Estimates, from a fitted model

Columns: ML-estimated band gap [eV]; ML-estimated total thermal conductivity [W/(m K)]; ML-estimated enthalpy of formation [eV/atom]; ML-estimated melting point [K]
Fe₀.₁₅Cd₀.₈₅Se 1.8 2.03 -0.64 1288
Cu₃NbS₃.₆₇Te₀.₃₃ 2.4 2.95 -0.68 1360
BiSeBr0.17Cl0.83 1.5 0.70 -0.64 803
Ca₂NdNb₀.₉Ta₀.₁O₆ (C2/m, monoclinic) 4.0 1.85 -3.4 2396
AgZnAsSe₃ 1.5 0.494 -0.33 853
Ag₂CoGe₂O₆ 2.4 1.94 -1.3 1196
ScCd₂AsO₅ 3.5 1.91 -2.1 1468
Rb0.8Tl0.2I 4.0 0.59 -1.5 789